Estimated by a model fitted to DFT

| formula | symmetry | case | theory | result |
|---|---|---|---|---|
| HfZrO4 | Pc | Ga on Hf's site next to interstitial Mn, an ordered alloy | ML-estimated hybrid DFT (HSE06) | Eb (positive means attraction) for Ga_Hf[1-] + Mn_i[3+] → (Ga_Hf-Mn_i)[2+] 1.53 eV |
| C | Fd-3m | pair made of substitutional Pd and vanadium at an interstitial site | surrogate hybrid DFT (HSE06) | Eb (positive means attraction) for Pd_C[0] + vanadium_i[1+] → (Pd_C-vanadium_i)[1+] 3.57 eV |
| monoclinic O2Zr | P2_1/c | Cd-W pair (Cd_Zr–W_Zr) | surrogate hybrid DFT (HSE06) | Eb (positive means attraction) for n-type limit, EF = Ec -0.18 eV |
| monoclinic HfO2 | P2_1/c | P-O pair (P_O–O_i) | ML-hybrid DFT (HSE06) | Eb (positive means attraction) for neutral defects 3.21 eV |
| diamond-cubic Ge | Fd-3m | N on Ge's site next to O on Ge's site | ML-predicted hybrid DFT (HSE06) | Eb (positive means attraction) for p-type limit, EF = Ev 2 eV |
| 4H-CSi | - | Cd-P pair (Cd_C–P_C) | estimated hybrid DFT (HSE06) | Eb (positive means attraction) for p-type limit, EF = Ev -0.47 eV |
| quartz (O2Si) | P3_221 | Mg-Cu pair (Mg_Si–Cu_i) | ML-hybrid DFT (HSE06) | Eb (positive means attraction) for Mg_Si[0] + Cu_i[2+] → (Mg_Si-Cu_i)[2+] 1.98 eV |
| beta-N4Si3 | - | C-Mn pair (C_N–Mn_i) | ML-estimated hybrid DFT (HSE06) | Eb (positive means attraction) for C_N[1-] + Mn_i[0] → (C_N-Mn_i)[1-] 0.38 eV |
| β-Ga2O3 | C2/m | Ga-Li pair (Ga_i–Li_i) | ML-estimated hybrid DFT (HSE06) | Eb (positive means attraction) for neutral defects -0.02 eV |
| zincite (OZn) | - | Re-Mn pair (Re_Zn–Mn_i) | ML-hybrid DFT (HSE06) | Eb (positive means attraction) for neutral defects 0.65 eV |
| cubic In2O3 | - | B-Cr pair (B_In–Cr_i) | ML-hybrid DFT (HSE06) | Eb (positive means attraction) for EF = Ev + Eg/2 1.31 eV |
| alpha-Al2O3 | R-3c | W on Al's site next to interstitial C | ML-predicted hybrid DFT (HSE06) | Eb (positive means attraction) for W_Al[1-] + C_i[2-] → (W_Al-C_i)[3-] 1.25 eV |